Rough figures, taken from calculations and perturbed at random

According to approximate HSE06, a complex of the La-on-Hf substitution and Si occupying one Hf site at nearest-neighbour separation in HfZrO4 in Pc (an ordered alloy) (remark: the host may rearrange around La_Hf–Si_Hf(+1)) has a binding energy (positive if they attract) (La_Hf(0) + Si_Hf(+1) → La_Hf–Si_Hf(+1)) of 0.64 eV.
According to approximate HSE06, N on S's site next to interstitial H in bulk 2H-MoS2 has a binding energy of the pair in charge state 0 of 2.56 eV.
According to approximate HSE06, Mn on the Ga sublattice and the Mg_Ga substitutional defect on neighbouring sites in wurtzite GaN in P63mc has a fixed-charge binding energy (q = -1) of 0.15 eV.
At the approximate HSE06 level, a complex of a H_i interstitial and an extra, interstitial oxygen atom in bixbyite In2O3 shows a neutral binding energy of 0.67 eV.
At the approximate HSE06 level, the Sn_Hf-Ti_Hf complex in monoclinic HfO2 shows a position of the -1/-3 level above the VBM of 4.25 eV.
According to approximate HSE06, a nearest-neighbor pair of Li replacing an Al atom and Ca in place of one Al atom in wurtzite AlN (remark: the host may rearrange around Ca_Al–Li_Al(+1)) has a fixed-charge binding energy (q = +1) of 1.14 eV.
At the approximate HSE06 level, a fluorine atom occupying an oxygen site next to fluorine on the oxygen site in α-quartz SiO2 shows a 0/-2 charge-state transition energy above the VBM of 7.22 eV.
According to approximate HSE06, the F_O-V_Ga pair in β-Ga2O3 (remark: v_Ga can rearrange into a lower defect) has a pair binding energy (F_O(+1) + v_Ga(-1) → F_O–v_Ga(0)) of 1.54 eV.